Surrogate-model predictions

According to surrogate r2SCAN+rVV10, the tetragonal ZnSiAs$_{2}$(110)/tetragonal Cu$_{2}$HgGeS$_{4}$(110) interface has a work of separation of 0.94 J/m².
At the surrogate r2SCAN+rVV10 level, the trigonal Ta$_{2}$C(0001)/cubic Ca$_{3}$SnO(110) interface (remark: this method failed a lab check: work of separation) shows a work of separation of 1.42 J/m².
According to surrogate r2SCAN+rVV10, the cubic ScB$_{12}$(110)/rhombohedral ZnPtF$_{6}$(01-12) interface (remark: this method failed a lab check: work of separation) has a work of separation of 1.85 J/m².
According to surrogate r2SCAN+rVV10, I-42d CuAlS2(101) on P42/mmc PtS(110) has a work of separation of 1.24 J/m².
At the surrogate r2SCAN+rVV10 level, the hexagonal Ta$_{4}$AlC$_{3}$(0001)/cubic GaP(100) interface (remark: this method failed a lab check: work of separation) shows a work of separation of 3.28 J/m².
According to surrogate r2SCAN+rVV10, the CsCl-type YbPd(110)/α-V$_{3}$S(100) interface has a work of separation of 2.22 J/m².
According to surrogate r2SCAN+rVV10, the hexagonal Ti$_{2}$InN(0001)/L10 MnPt(001) interface has a work of separation of 4.29 J/m².
According to surrogate r2SCAN+rVV10, the cubic CoSi(110)/tetragonal SrS$_{2}$(001) interface (remark: this method failed a lab check: work of separation) has a work of separation of 1.94 J/m².
At the surrogate r2SCAN+rVV10 level, the orthorhombic HfSi$_{2}$(010)/cubic MgS(100) interface (remark: this method failed a lab check: work of separation) shows a work of separation of 1.84 J/m².
According to surrogate r2SCAN+rVV10, the tetragonal SrMoO$_{4}$(001)/scheelite-type CaZnF$_{4}$(001) interface has a work of separation of 1.14 J/m².
According to surrogate r2SCAN+rVV10, the cubic CeO$_{2}$(110)/ilmenite-type CaSnO$_{3}$(01-12) interface has a work of separation of 1.37 J/m².
At the surrogate r2SCAN+rVV10 level, the orthorhombic YSi(010)/tetragonal ZrH$_{2}$(101) interface shows a work of separation of 1.54 J/m².